ML estimates for possibly hypothetical materials (not simulated directly).

ML-r2SCAN+rVV10 with HSE06 band edges run on cubic TiN (100)/hexagonal CuScO₂ (101̄0) stack (remark: this method failed a lab check) finished: electron barrier = 1.2 eV
ML-r2SCAN+rVV10 with HSE06 band edges run on P4/mmm TiAl(110) on Cc Ga2Se3(010) (remark: this method failed a lab check) finished: electron barrier = 0.8 eV
ML-HSE06 with spin–orbit coupling run on interface of InₓGa₁₋ₓP (x = 0.1875) with Si₁₋ₓGeₓ (x = 0.53125), strained to GaAs (001) (remark: this method failed a lab check) finished: electron barrier from the first layer into the second = -0.4 eV
ML-DFT (r2SCAN) run on Ca2 S2 Si1 (P4/n, #85), (110) face finished: surface energy = 0.5 J/m²
ML-DFT (r2SCAN) run on Al4 Mo3 Ti9 (C2/m, #12), (001) face finished: work function = 4.0 eV
ML-r2SCAN and r2SCAN+rVV10 run on In2 Se4 Sr1 (P4/nbm, #125) finished: electronic permittivity = 6.2
ML-DFT (r2SCAN) run on Sc3CoAlS7 (P63) finished: hole mass = 3.0 m_e
ML-r2SCAN+rVV10 run on monolayer SnSe in contact with Rh (110) finished: unrelaxed work of separation = 3.9 J/m²